Values estimated by a neural network for real and hypothetical materials.

[ML-r2SCAN] FeSrBa3 in Pm-3m, #221: lowest plasmon = 5.9 eV